Machine-learning estimates, not calculations

Crystal	Theory	Remark	Work of separation [J/m²]
C2/c Y2GeO5(10-1) on Ibam Ba2ZnAs2(010)	estimated r2SCAN+rVV10	-	1.09
film of B (01-12) (R-3m) on AlF3 (01-12) (R-3c)	estimated r2SCAN+rVV10	-	1.87
film of ZnSnF6 (01-12) (R-3) on BiVO4 (010) (Pbcn)	estimated r2SCAN+rVV10	-	0.74
Zr(0001) on NaCl(001) (rock salt structure)	estimated r2SCAN+rVV10	this method failed a lab check: a work of adhesion's change between two substrates	0.64